These calculated values have been blurred a little, so none is exact.

If approximate r²SCAN is used for the Mg-Zn pair (Mg_Cu–Zn_Cu) in Cu2O (Pn-3m) (remark: the host may rearrange around Mg_Cu–Zn_Cu(+1); the host may rearrange around Mg_Cu–Zn_Cu(0)), the resulting (+/0) charge transition level above the VBM is about 0.61 eV.
Modelling B on N's site next to C on N's site in h-BN (P63/mmc) (remark: B_N–C_N(-3) may not be converged) with approximate HSE06, one finds that the (2-/3-) charge transition level above the VBM is about 5.0 eV.
Approximate HSE06 predicts the donor ionization energy (+/0) for the In-N pair (In_Ga–N_O) in β-Ga2O3 to be about 2.75 eV.
The valence band offset (PbI2 relative to MgBr2) for MgBr2 on PbI2 (remark: this method failed a lab check: barrier for holes), according to approximate r²SCAN+rVV10 with HSE06 band edges, is about 1.4 eV.
For the Al-Al pair (Al_Si–Al_Si) in zircon-type HfSiO4, the E_bind (Fermi level in the middle of the gap, energy cost of separating the pair) expected from approximate HSE06 is -0.45 eV.
Approximate r²SCAN+rVV10 with HSE06 band edges valence band offset (La2SiO5 relative to KBr) for P21/c La2SiO5(010) on Fm-3m KBr(100): about -0.47 eV.
The approximate r²SCAN number for the ΔE (substituting for N in GaN atomic layer 2, relative to the main interface site) of substitutional Sb on the N site at the In0.25Ga0.75N/GaN(0001) interface (sheet concentration of 2.85×10¹⁴ atoms/cm²) is about 0.5 eV.
With the approximate HSE06 functional, the metastable donor ionization energy (+/0) for Al on Zn's site next to a vacancy of Zn in zinc-blende ZnS (F-43m) (remark: the host may rearrange around Al_Zn–v_Zn(+1)) works out to 2.36 eV.
When Ag on Zn's site next to N on O's site in wurtzite ZnO (P63mc) is treated with approximate HSE06, the E_bind ((Ag_Zn-N_O)^0 from Ag_Zn^0 + N_O^0, energy cost of separating the pair) is about 0.77 eV.
The approximate HSE06 result for the migration barrier for 3D percolation of Ca migration by the vacancy mechanism in In2O3 (Ia-3, bixbyite, on In's site, paired with a vacancy of In, charge -4) (remark: The guest and the vacancy have formal charges of one sign, so they may repel, and be kept together only by the definition) is about 2.25 eV.
Approximate HSE06 predicts the E_bind (neutral pair from neutral constituents, energy cost of separating the pair) for the Cd-Mg pair (Cd_Ga–Mg_Ga) in GaN to be about 0.53 eV.
Our approximate r²SCAN estimate of the (2-/4-) charge transition level above the VBM for Mg on Al's site next to a vacancy of Al in rhombohedral LaAlO3 (R-3c) is about 0.5 eV.
Our approximate HSE06 estimate of the metastable (3+/2+) charge transition level below the CBM for an oxygen divacancy (V_O–V_O) in InGaZnO4 (P2/m, atomically ordered alloy) is 1.89 eV.
